Predictions of a model fitted to DFT for materials that may not exist:

At the ML-r²SCAN+rVV10 level, tetragonal MgTlBi (space group No. 129) shows a modulus of rigidity (G) of 9.9 GPa.
At the ML-r²SCAN+U level, monoclinic ZrTiVO6 (space group No. 14) shows a modulus of rigidity (G) of 93 GPa.
According to ML-r2SCAN meta-GGA, monoclinic CsSb2O4(AsO4) (space group No. 12) has a modulus of rigidity (G) of 42.8 GPa.
According to ML-r2SCAN meta-GGA, monoclinic Mg4Pt4Si3 (space group No. 15) has a modulus of rigidity (G) of 49.0 GPa.
According to ML-r2SCAN meta-GGA, Zr2PdAu (space group Pmc21) has a modulus of rigidity (G) of 36.4 GPa.
According to ML-r2SCAN meta-GGA, monoclinic Ca6Ta10Ga6Ge3N9 (space group No. 12) has a modulus of rigidity (G) of 85 GPa.
According to ML-r2SCAN meta-GGA, monoclinic Sr14Ca5SnPd3 (space group No. 12) has a modulus of rigidity (G) of 8.8 GPa.
At the ML-r²SCAN+rVV10 level, LaZnSnAs (space group I4/mmm) shows a modulus of rigidity (G) of 39.6 GPa.